A fitted model's guesses for real and hypothetical materials (not calculations).

We ran ML-HSE06 + spin-orbit coupling on Al$_{0.625}$Ga$_{0.375}$As$_{0.25}$P$_{0.75}$/In$_{0.625}$Al$_{0.125}$Ga$_{0.25}$P grown on AlAs$_{0.6875}$P$_{0.3125}$(001) (remark: this method failed a lab check) and found that its valence band offset (Al$_{0.625}$Ga$_{0.375}$As$_{0.25}$P$_{0.75}$ relative to In$_{0.625}$Al$_{0.125}$Ga$_{0.25}$P) is -0.15 eV.